Surrogate-model predictions for possibly hypothetical materials (not calculations)

| compound | symmetry | system | theory | result |
|---|---|---|---|---|
| Be2Si2Te9AsAu5 | P212121 | absolute temperature 300 K | ML-r²SCAN+rVV10 | lattice thermal conductivity without isotope scattering 0.51 W/m·K |
| Li2PdO3 | Pca21 | temperature: 300 | ML-r²SCAN | directionally averaged lattice thermal conductivity κl at 300 K for a monoisotopic composition (Peierls–Boltzmann equation, r2SCAN) 11.6 W/m·K |
| Ba2NiO3 | P-3m1 | absolute temperature 300 K | ML-r²SCAN+U | lattice thermal conductivity without isotope scattering 2.42 W/m·K |
| RbCdPO4 | Pm | at 300 K | ML-r²SCAN | lattice thermal conductivity without isotope scattering 0.82 W/m·K |
| Cr2SbSiO6 | C2 | at 300 K | ML-r²SCAN+U | lattice thermal conductivity without isotope scattering 6.1 W/m·K |
| Hg2CdTe2S | Cmc21 | at 300 K | ML-r²SCAN+rVV10 | lattice thermal conductivity without isotope scattering 0.41 W/m·K |
| CaZn2Te3 | Cc | absolute temperature 300 K | ML-r²SCAN+rVV10 | lattice thermal conductivity without isotope scattering 1.12 W/m·K |
| Al4SnO8 | C2/m | at 300 K | ML-r²SCAN | lattice thermal conductivity without isotope scattering 22.3 W/m·K |
| V10Zn2FeSb2O20 | C2 | absolute temperature 300 K | ML-r²SCAN+U | lattice thermal conductivity without isotope scattering 6.4 W/m·K |
| CdAl2SiAs4 | I-4 | - | ML-r²SCAN | directionally averaged lattice thermal conductivity κl at 300 K for a monoisotopic composition (Peierls–Boltzmann equation, r2SCAN) 15.3 W/m·K |
| Al2SnO5 | P21/c | absolute temperature 300 K | ML-r²SCAN+rVV10 | lattice thermal conductivity without isotope scattering 11.8 W/m·K |
| AgPmTe2 | P3m1 | temperature: 300 | ML-r²SCAN | directionally averaged lattice thermal conductivity κl at 300 K for a monoisotopic composition (Peierls–Boltzmann equation, r2SCAN) 1.01 W/m·K |